{"compound": "Cd2Mn3ScS8", "space_group": "C2/m", "method": "ML-DFT (r2SCAN)", "spin polarisation of current [%]": 99}
{"compound": "YNbPd2Sn2", "space_group": "Pmn2_1", "method": "ML-DFT (r2SCAN)", "hole mass (along c) [m_e]": 0.92}